Surrogate-model predictions

Pnma Co2Si(001) on Im-3m Nb(100) | surrogate r2SCAN+rVV10 | W_sep 4.4 J/m^2
Pnma HfSi(210) on Im-3m Na(110) | surrogate r2SCAN+rVV10 | W_sep 1 J/m^2